None of the values below was calculated or measured; each is a machine-learned estimate of what the named method would yield. Some random noise has been added.

The short answer is that the ML-predicted DFT-HSE06 defect-defect binding energy for gallium occupying one W site directly beside the Cd_W substitutional defect in 1L-WS2 (remark: all defects neutral) is 1.07 eV.
The entry for the tin(100)/lithium oxide (111) interface after the addition of oxygen at a dose of 6.0e14 cm^-2 (remark: not checked against measurements) records the ML-predicted DFT-r2SCAN work of separation after relaxation as 0.5 J/m2.
Property: energy of segregation (dopant at the optimal interface site minus dopant in the semiconductor); system: the Sc5Si3/silicon(111) interface with an interstitial sodium atom (remark: an idealized interface); ML-predicted DFT-r2SCAN value: -0.53 eV.
The attachment energy (one extra neutral interstitial joining a neutral cluster, positive if bound) that ML-predicted DFT-HSE06 assigns to the complex formed when the fluorine interstitial joins a vacant site bordered by two In in substitutional positions in diamond-cubic Ge (Fd-3m) is about 1.6 eV.
Checked the ML-predicted DFT-r2SCAN interfacial work of separation (both surfaces relaxed, impurity retained by the one that binds it more strongly) for the tin(100)/molybdenum dioxide (-101) stack with an amount of boron equivalent to 1/2 ML between the layers (remark: not checked against measurements) and got 0.46 J/m2.
We report the ML-predicted DFT-HSE06 E_bind (energy cost of separating the pair) for neutral pair from neutral constituents for the Pt-vacancy pair (Pt_Zn–Va_Zn) in cubic ZnS as 2.87 eV.
The ML-predicted DFT-r2SCAN value of the segregation energy (best interface site versus semiconductor bulk, negative values favour pile-up) for an extra platinum atom between lattice sites located at the silicon(111)/osmium (hcp) boundary (remark: an idealized interface) is -1.32 eV.
According to ML-predicted DFT-HSE06, the binding energy (positive = bound) for neutral pair from neutral constituents for Au on Ge's site next to interstitial Ag in diamond-cubic Ge (Fd-3m) equals 0.9 eV.
For a system consisting of tin occupying one Si site at the interface between scandium diboride and silicon(001) (remark: an idealized interface), the ML-predicted DFT-r2SCAN dopant segregation energy is about -0.4 eV.
We report the ML-predicted DFT-r2SCAN interface segregation energy for the Au_i defect at the HfGa3/silicon(110) interface (remark: an idealized interface) as about -3.03 eV.
The relaxed work of separation for molybdenum(110) bonded to quartz-type silica(0001) with 1 ML of hydrogen in between (remark: not checked against measurements), according to ML-predicted DFT-r2SCAN, is 0.05 J/m2.
Method: ML-predicted DFT-r2SCAN; property: interfacial segregation energy; structure: a single arsenic atom replacing Ge at the junction of gadolinium disilicide and germanium(001) (remark: an idealized interface); value: about -2.17 eV.
For aluminum occupying one Ge site at the interface of germanium(001) with an overlayer of gold (remark: an idealized interface), the dopant segregation energy expected from ML-predicted DFT-r2SCAN is -0.4 eV.
The interfacial dopant segregation energy obtained with ML-predicted DFT-r2SCAN for one hafnium atom in an interstitial position at the buried interface of dinickel silicide (Co2Si type)-covered germanium(111) (remark: an idealized interface) is about -3.01 eV.
